Machine-learning estimates, not calculations

an AlTi₄N₃(0001)/ScAlN₂(100) [wurtzite (11-20)] junction was studied in surrogate r2SCAN+rVV10 (remark: this method failed a lab check: work of separation), where its work of separation per unit area equals 4.04 J/m^2. Within surrogate r2SCAN+rVV10, a Tm(10-10)/SrHg(100) junction is found to have a work of separation per unit area of 1.97 J/m^2. Within surrogate r2SCAN+rVV10, an YH₂(111)/GaP(111)B junction (remark: this method failed a lab check: work of separation) is found to have a work of separation per unit area of 2.06 J/m^2. Pm-3m PaIr3(110) on Pmc21 ScAlN2(110) [wurtzite (10-10)] was studied in surrogate r2SCAN+rVV10 (remark: this method failed a lab check: work of separation), where its work of separation per unit area equals 3.06 J/m^2. a Hf₂Si(001)/NbAs(101) junction was studied in surrogate r2SCAN+rVV10, where its work of separation per unit area equals 3.79 J/m^2. a BeO₂H₂(001)/PtO₂(110) junction was studied in surrogate r2SCAN+rVV10, where its work of separation per unit area equals 1.35 J/m^2. a Pd(110)/As₂Se₃(010) junction was studied in surrogate r2SCAN+rVV10 (remark: this method failed a lab check: work of separation), where its work of separation per unit area equals 2.18 J/m^2. Within surrogate r2SCAN+rVV10, Pnna BiTaO4(010) on Fd-3m ZnAl2O4(111) is found to have a work of separation per unit area of 2.56 J/m^2.